Machine-learning estimates, not calculations

At the ML-estimated r2SCAN+rVV10 level, Pt(100) on Na3P(10-10) (remark: this method failed a lab check: work of separation) shows a work of separation (WoS) of 2.01 J/m2.
At the ML-estimated r2SCAN+rVV10 level, Cs2SnCl6(111) on Bi2GeTe4(0001) shows a work of separation (WoS) of 0.21 J/m2.
According to ML-estimated r2SCAN+rVV10, NbP(001) on KNdTe2(10-14) (remark: this method failed a lab check: work of separation) has a work of separation (WoS) of 1.51 J/m2.
At the ML-estimated r2SCAN+rVV10 level, Pnma Cr3C(011) on R-3c CaCO3(10-14) (remark: this method failed a lab check: work of separation) shows a work of separation (WoS) of 1.57 J/m2.